Surrogate-model predictions

According to ML-estimated r2SCAN+rVV10, P-62m Pt2Ge(10-10) on R-3m NaHoS2(0001) (remark: this method failed a lab check: work of separation) has a work per unit area to separate the interface into two free surfaces of 0.61 J/m2. At the ML-estimated r2SCAN+rVV10 level, the cubic CoSi(110)/tetragonal MgSiAs2(100) interface (remark: this method failed a lab check: work of separation) shows a work per unit area to separate the interface into two free surfaces of 1.62 J/m2. At the ML-estimated r2SCAN+rVV10 level, the fcc Cu(110)/rhombohedral BaSnF6(11-20) interface (remark: this method failed a lab check: work of separation) shows a work per unit area to separate the interface into two free surfaces of 0.47 J/m2. At the ML-estimated r2SCAN+rVV10 level, the tetragonal Hf3Te2(001)/corundum-type Mg4Nb2O9(0001) interface (remark: this method failed a lab check: work of separation) shows a work per unit area to separate the interface into two free surfaces of 0.39 J/m2. According to ML-estimated r2SCAN+rVV10, Al3Sc(111) in contact with lithium niobate-type LiNbO3(11−20) (remark: this method failed a lab check: a work of adhesion's change between two substrates) has a reversible work per unit area to separate the interface into two free surfaces of 1.53 J/m2. At the ML-estimated r2SCAN+rVV10 level, C2/m Ni3Sn4(001) on Im-3m Cr(100) shows a work per unit area to separate the interface into two free surfaces of 3.5 J/m2. According to ML-estimated r2SCAN+rVV10, the bcc Cr(110)/orthorhombic Fe3C(110) interface has a work per unit area to separate the interface into two free surfaces of 4.38 J/m2. According to ML-estimated r2SCAN+rVV10, P42/ncm AuI(001) on Fd-3m Ge(100) has a work per unit area to separate the interface into two free surfaces of 0.32 J/m2. According to ML-estimated r2SCAN+rVV10, Pm-3m ZrRu(110) on I4/mmm SrGa4(103) has a work per unit area to separate the interface into two free surfaces of 2.67 J/m2. At the ML-estimated r2SCAN+rVV10 level, Pm-3m HoTl(110) on Fdd2 Y3Ge5(010) shows a work per unit area to separate the interface into two free surfaces of 1.81 J/m2. According to ML-estimated r2SCAN+rVV10, Na(110) in contact with TiAl-terminated antiperovskite-type Ti3AlC(111) (remark: this method has passed no lab check, and failed one on pairs that react) has a reversible work per unit area to separate the interface into two free surfaces of 1.21 J/m2. At the ML-estimated r2SCAN+rVV10 level, the trigonal PtSe2(0001)/cubic Cs2TeBr6(111) interface (remark: this method failed a lab check: work of separation) shows a work per unit area to separate the interface into two free surfaces of 0.28 J/m2. At the ML-estimated r2SCAN+rVV10 level, the rhombohedral NiS(11-20)/cubic ZrB12(110) interface shows a work per unit area to separate the interface into two free surfaces of 2.34 J/m2. According to ML-estimated r2SCAN+rVV10, Tl(0001) in contact with rock salt-type HfC(001) (remark: this method has passed no lab check, and failed one on pairs that react) has a reversible work per unit area to separate the interface into two free surfaces of 1.16 J/m2. According to ML-estimated r2SCAN+rVV10, the hexagonal Pt2B(0001)/body-centered cubic Ta(110) interface has a work per unit area to separate the interface into two free surfaces of 5.07 J/m2. At the ML-estimated r2SCAN+rVV10 level, the matlockite-type NdOCl(001)/palmierite-type Ba3P2O8(0001) interface shows a work per unit area to separate the interface into two free surfaces of 0.26 J/m2. According to ML-estimated r2SCAN+rVV10, the hexagonal PtSn(10-10)/tetragonal Pt2Si(101) interface has a work per unit area to separate the interface into two free surfaces of 1.84 J/m2. At the ML-estimated r2SCAN+rVV10 level, the α-Tl(10-10)/orthorhombic LaRh(010) interface shows a work per unit area to separate the interface into two free surfaces of 1.42 J/m2. At the ML-estimated r2SCAN+rVV10 level, R-3c Ni3C(10-14) on P63/mmc Be(0001) shows a work per unit area to separate the interface into two free surfaces of 4.23 J/m2. At the ML-estimated r2SCAN+rVV10 level, P63/mmc Ti3SiC2(0001) on P63/mmc Ru(10-10) shows a work per unit area to separate the interface into two free surfaces of 5.61 J/m2. According to ML-estimated r2SCAN+rVV10, the B2 ThTe(100)/tetragonal SnO2(100) interface (remark: this method failed a lab check: work of separation) has a work per unit area to separate the interface into two free surfaces of 5.71 J/m2. According to ML-estimated r2SCAN+rVV10, the cubic SrHg(100)/NaCl-type TbAs(100) interface has a work per unit area to separate the interface into two free surfaces of 1.54 J/m2. At the ML-estimated r2SCAN+rVV10 level, Ru(0001) in contact with berlinite-type GaPO4(01−12) (remark: this method failed a lab check: a work of adhesion's change between two substrates) shows a reversible work per unit area to separate the interface into two free surfaces of 1.3 J/m2. At the ML-estimated r2SCAN+rVV10 level, the cubic Pd3Sn(100)/monoclinic CuAl(10-1) interface shows a work per unit area to separate the interface into two free surfaces of 4 J/m2.